ML-r2SCAN meta-GGA predicts that Au2Sn2Co2Ga3Mn2 (space group P63/mmc) has a predicted electronic band gap of 0.00 eV.
an ML model of a learned potential gives Se0.64Sb0.24As0.12 glass a mass density of 4.89 g cm⁻³.